Ba3LaMo2O9 (space group Cm) by ML-r2SCAN+U => Curie Weiss temperature -69 K
monoclinic La3Ce2HfN6 (space group C2/m, no. 12) by ML-DFT (r2SCAN) => spin polarisation at Fermi level 38 %
tetragonal Yb2V3Pd3Se16 (space group I4_1/amd, no. 141) by ML-r2SCAN+D4 => net moment 0.002 μB per atom
tetragonal ScIn3F6 (space group I4/m, no. 87) by ML-r2SCAN shifted to the HSE06 gap => birefringence at 589 nm 0.119